Within ML-r²SCAN+rVV10, Pb3GeSe4 [Pm-3m, no. 221] is found to have a bulk elastic modulus of 56 GPa.
the cubic TiN (100)/rhombohedral RbLuS2 (0001) contact was studied in ML-r²SCAN+rVV10 with HSE06 band edges (remark: this method failed a lab check), where its electron Schottky barrier equals 3.0 eV.
Within ML-r²SCAN+rVV10, P4/nmm LaOF(101) on P-3m1 AgScSe2(0001), fit 2 (remark: this method failed a lab check) is found to have an interfacial work of separation of 0.8 J m-2.
CsFeF5 [C2/c] was studied in ML-r²SCAN+U and HSE06, where its static k value equals 6.1.
Cu5ScO4 [Pbcn, no. 60] was studied in ML-r2SCAN, where its formation energy equals -1.3 eV/atom.
Within ML-r2SCAN, Ir2Cu2Zn3 [R-3m, no. 166] is found to have a G of 49 GPa.
Within ML-r2SCAN, the MgIr2/InP (110) interface is found to have an interface energy of 0.4 J m-2.
Within ML-r2SCAN, the (201) surface of RbTaO3 [P4/mbm] is found to have a surface energy γ of 0.8 J m-2.
Within ML-PBEsol, Nb5Se4 [I4/m, no. 87] is found to have a formation energy of -0.8 eV/atom.
Within ML-r²SCAN+rVV10 with HSE06 band edges, monolayer Bi2Se3 on W(110) (remark: this method failed a lab check) is found to have an electron Schottky barrier of -0.4 eV.
Within ML-PBEsol+U, Ca5O(PO4)3 [P6_3/m, no. 176] is found to have a static k value of 10.
Pd5Ir4Zn [C2/m, no. 12] was studied in ML-r2SCAN, where its ω_p equals 4.2 eV.